Estimated by a model fitted to DFT

Formula & Space group & System & Theory & Result \\
\hline
orthorhombic YF3 & - & Au interstitial in charge state +1 & ML-r2SCAN & activation energy for migration 1.25 eV \\
zinc-blende GaAs & - & Ga-site Li with an adjacent Ga vacancy, q = -5 & ML-HSE06 & diffusion barrier 1.83 eV \\
ZrO2 & - & Ga atom at an interstitial site, q = +3, tetragonal & estimated HSE06 & migration barrier 2 eV \\
BN & P63/mmc & Cr_int with charge +2, hexagonal & ML-predicted HSE06 & energy barrier for diffusion (excluding formation) 0.44 eV \\